Machine-learning estimates, not calculations

- PdAs2(111)/TiSi2(001) [Fddd] junction: surrogate r2SCAN+rVV10 interface separation energy 2.73 J/m^2
- BaAgP(0001)/Al5C3N(0001) junction: surrogate r2SCAN+rVV10 interface separation energy 0.59 J/m^2